Surrogate-model predictions

P42/mnm NiF2(101) covered by P42/m La2Pd2O5(110) was studied in surrogate r2SCAN+rVV10, where its ideal work of separation (W_sep) equals 1.6 J/m2.

Within surrogate r2SCAN+rVV10, Pm-3m Ba3SnO(110) covered by Pm-3m SrHg(110) is found to have an ideal work of separation (W_sep) of 0.8 J/m2.

P63/mcm Ti5Si3(10-11) covered by Pm-3m PrCd(110) was studied in surrogate r2SCAN+rVV10, where its ideal work of separation (W_sep) equals 2.4 J/m2.

Pnma Ca2Si(001) covered by P4/mmm CoPt(100) was studied in surrogate r2SCAN+rVV10 (remark: this method failed a lab check: work of separation), where its ideal work of separation (W_sep) equals 3.2 J/m2.

Within surrogate r2SCAN+rVV10, P63/mmc Ti(10-11) on Fm-3m Yb(100) is found to have an ideal work of separation (W_sep) of 2.2 J/m2.

Within surrogate r2SCAN+rVV10, Pm-3m NbIr3(100) on P63/mmc Pt2Si3(10-10) is found to have an ideal work of separation (W_sep) of 4.4 J/m2.

Within surrogate r2SCAN+rVV10, P6/mmm TaB2(10-11) on Fm-3m HfO2(110) (remark: this method failed a lab check: work of separation) is found to have an ideal work of separation (W_sep) of 1.6 J/m2.

Within surrogate r2SCAN+rVV10, F-43m HfPdSn(100) covered by Pmn21 Te2SO7(010) is found to have an ideal work of separation (W_sep) of 0.9 J/m2.

Within surrogate r2SCAN+rVV10, I41/amd ScVO4(110) covered by I4/mmm Ba2ZrO4(110) is found to have an ideal work of separation (W_sep) of 1.1 J/m2.

Within surrogate r2SCAN+rVV10, the MgB-ended MgB2(10−14)–TiN(001) interface (remark: this method has passed no lab check, and failed one on pairs that react) is found to have a separation work of 1.6 J/m2.

Within surrogate r2SCAN+rVV10, the TiC(110)–Pt(111) interface (remark: this method has passed no lab check, and failed one on pairs that react) is found to have a separation work of 5 J/m2.

P6/mmm VB2(10-11) covered by Pm-3m LiTl(110) was studied in surrogate r2SCAN+rVV10, where its ideal work of separation (W_sep) equals 1.8 J/m2.